Approximate values: calculated results with some random noise added.

In approximate DFT (r2SCAN), the (0/−) acceptor level above the valence band associated with a vacancy of Hf next to interstitial H in monoclinic HfO2 (P21/c) (remark: the host may rearrange around v_Hf–H_i(0)) is about 0.6 eV.
We report the approximate r2SCAN+rVV10 with HSE06 band edges band offset CBM(HgCdTe2) − CBM(Cu2CdSnTe4) for a HgCdTe2 (001) [P-4m2] [zincblende (100)]/Cu2CdSnTe4 (001) [I-42m] junction as 0.17 eV.
[approximate DFT (r2SCAN)] The highest transition-state energy among solute hops for the zinc–vacancy pair moving on the nickel sublattice in Ni is 0.39 eV.
Next is the B_{Si}–B_{Si} pair in 3C-SiC, where approximate hybrid DFT (HSE06) puts the complex binding energy (energy released on pairing) for (B_{Si}-B_{Si})^{2-} from B_{Si}^{-} + B_{Si}^{-} at about -0.17 eV.
Q: What is the approximate hybrid DFT (HSE06) (+/−) transition level below the conduction band for the point defect Ge_{La} in hexagonal La2O3 (P-3m1, trigonal)? A: about 1.58 eV.
For the Ga_{Hf}–Al_{Zr} pair in ordered Hf0.5Zr0.5O2 (Pc, monoclinic, chemically ordered alloy) (remark: the host may rearrange around Al_Zr–Ga_Hf(0)), the approximate hybrid DFT (HSE06) metastable (0/−) acceptor level below the conduction band is 3.59 eV.
With the approximate r2SCAN+rVV10 with HSE06 band edges functional, the electron barrier height for a Rh (111) contact to α-In2Se3 monolayer (tetrahedral In down) (remark: this method failed a lab check: a barrier's change between two contacts, against spectra) works out to 0.80 eV.
Q: What is the approximate DFT (r2SCAN) solute–vacancy binding energy E_b (E_b > 0 for attraction) for the germanium–vacancy pair moving on the rhodium sublattice in Rh? A: about 0.19 eV.
In the approximate DFT (r2SCAN) description of Zr_{i} diffusion in rutile TiO2 (q = +4) (remark: In r2SCAN a form with the displaced host atom further from the guest, or the host further rearranged, lies up to 0.5 eV below the lowest compact form), the 3D migration energy E_m (upper bound) is 1.48 eV.
For the C_{Si}–C_{O} pair in low quartz (SiO2) (remark: C_O–C_Si(-2) has rearranged away from the named sites), we find the approximate DFT (r2SCAN) complex binding energy (energy released on pairing) for (C_{O}-C_{Si})^{2-} from C_{O}^{2-} + C_{Si}^{0} to be about 1.45 eV.
Note on Re-doped Al at 550 K: strongest segregation energy with approximate DFT (r2SCAN) is about -0.68 eV.
Applied to Fm-3m PbSe(100) on P63/mmc GaS(0001), approximate r2SCAN+rVV10 with HSE06 band edges gives the band offset CBM(PbSe) − CBM(GaS) as -0.3 eV.
With the approximate r2SCAN+rVV10 with HSE06 band edges functional, the band offset CBM(Ag2BaS2) − CBM(SrTiO3) for an Ag2BaS2 (0001) [P-3m1]/SrTiO3 (110) [Pm-3m] junction works out to about 0.19 eV.
The approximate DFT (r2SCAN) data give the lowest energy found at a separation of 4.81 Å relative to the nearest-neighbor pair (charge state +3) for the V_{O}–F_{O} pair in m-ZrO2 as about -0.12 eV.
